Estimates, from a fitted model

Columns: ML-estimated atomic volume [Å³]; ML-estimated enthalpy of formation [eV/at.]; ML-estimated Debye temperature [K]; ML-estimated thermal conductivity [W/(m K)]; ML-estimated bulk modulus [GPa]
Cd2Ca = 25.7 -0.32 221 34.2 41.1
KSb3PbS6 = 26.2 -0.50 186 0.68 24.4
HgAg2S2O6 = 14.94 -0.95 194 0.72 35.4
HgH11C9SeBr2 = 12.82 0.00 180 1.54 10.1
HfK2I6 = 41.1 -1.37 112 0.55 12.1
AsCs4F6KO2S6 = 25.0 -1.82 161 0.54 14.2
CeSb3Pt = 25.2 -0.83 217 1.83 91
Ni5B2Pt5 = 11.94 -0.20 291 34.2 242
I41/amd Ce4Ge2O7S3 = 16.76 -2.89 355 2.60 106
HgC5OH3Br2Cl2 = 17.38 -0.23 147 1.10 9.7
Rb4P4H7Ru2O18 = 13.32 -1.89 309 1.47 30.8
Ba2F2H2Se2O11 = 14.05 -1.50 263 1.15 38.0
Rb4ScTa3Cu9O20 = 13.80 -1.86 336 1.53 88
Al5La10O4 = 24.2 -1.52 269 18.5 71
TlNa6P4 = 23.1 -0.45 278 1.22 28.7
Sr3Sb4 = 34.0 -0.94 209 1.00 36.9